compound & space group & system & functional & remark & result \\
\hline
a-Co$_{79}$Cr$_4$B$_{17}$ & - & - & ML-r2SCAN & a learned potential made the glass & density 8.37 g/cm³ \\
Cd$_3$O$_{12}$Sn$_3$W & P2 & - & ML-r2SCAN & - & mean lattice thermal conductivity with one isotope of each element at 300 K by the Boltzmann equation in r2SCAN 3.5 W/(m K) \\
InGeNbO6 & P42nm & In and Nb on each other's sites, charge: 0 & ML-r2SCAN & - & energy to exchange two nearby atoms 0.38 eV \\
amorphous Ag31Nb31Se38 & - & - & ML-r2SCAN with HSE06's shift & a learned potential made the glass; this method failed a lab check & predicted Tauc gap 1.61 eV \\
Cd$_8$Ga$_3$InLi$_4$S$_{16}$ & C2/m & - & ML-r2SCAN & without LO-TO splitting & highest zone-center phonon 404 cm-1 \\
melt-quenched amorphous Si$_{0.87}$B$_{0.13}$O$_{0.793}$N$_{0.762}$ & - & - & ML-r2SCAN with HSE06's shift & a learned potential made the glass; this method failed a lab check & predicted Tauc gap 5.06 eV \\
La$_{0.5}$Y$_{0.5}$ScO$_3$–LaGa$_{0.5}$Sc$_{0.5}$O$_3$ heterointerface, pseudomorphic on NdGaO$_3$(001) & - & - & an ML model of a dielectric-dependent hybrid + SOC & this method failed a lab check & electron barrier from the first layer into the second 0.24 eV \\
Sn15PbN7O45 & P-1 & - & ML-HSE06 & - & predicted band gap 1.16 eV \\
Mg$_4$Nb$_2$O$_9$ & P$\bar{3}$c1 & lithium-on-magnesium substitution, defect formation energy minimized over growth conditions & ML-r2SCAN with HSE06 band edges & further charges may be stable & formation energy with Fermi level in mid gap 0.26 eV \\
Ag$_2$BaSSiTe$_3$ & P1 & - & ML-r2SCAN and r2SCAN+rVV10 & - & static dielectric constant 13.2 \\
CuGe$_3$Se$_4$ & Pmn2$_1$ & (120) surface & ML-RPBE & - & adsorption energy of OH by RPBE 0.24 eV \\
C$_{12}$H$_{12}$BIN$_8$Pb & P$\bar{1}$ & (010) surface & ML-r2SCAN+rVV10 & - & surface energy 0.16 J/m2 \\
crystalline Ir$_3$TiN$_4$ on a ZrO$_2$ substrate & - & - & ML-r2SCAN & a learned potential made the glass; this method failed a lab check & effective work function 4.28 eV \\
amorphous Si76Ti20La4 oxide & - & - & an ML model of a learned potential & - & density 2.52 g/cm³ \\
LuNbO4 & I41/a & Ti on Nb's site & ML-HSE06 & further charges may be stable & transition level above valence band (0/-1) 0.93 eV \\
amorphous Al68Sc19La13 oxide & - & - & ML-r2SCAN+rVV10 & a learned potential made the glass & Young's modulus 127 GPa \\